A fitted model's guesses for possibly hypothetical materials (not calculations)

Compound  Space group  Method  ρ [g/cm3]
Ge20H22O6  C2, No. 5  ML-r²SCAN+rVV10  3.11
Bi6La2Rb4Zn3  R3m, No. 160  ML-r2SCAN meta-GGA  6.22
AgAl4Hg3  Cmmm, No. 65  ML-r2SCAN meta-GGA  8.96
Ga4O8RaSr  Imm2, No. 44  ML-r2SCAN meta-GGA  5.77
Ba5Si  P-42m  ML-r2SCAN meta-GGA  3.62
NiTe6V2  P-3m1, No. 164  ML-r²SCAN+rVV10  6.85
NaTaNb2Ni4  Pmma  ML-r2SCAN meta-GGA  8.58
Y3RhPt2  Cmmm  ML-r2SCAN meta-GGA  10.2